Estimates from a network trained on simulations (not first-principles results)

[ML-hybrid DFT (HSE06)] Na3Ge2Br4Cl3 (space group Imm2, #44): predicted E_g = 1.80 eV
[ML-DFT (r2SCAN)] NbH2 contact on GaP(001): interface energy per unit area = 0.86 J/m^2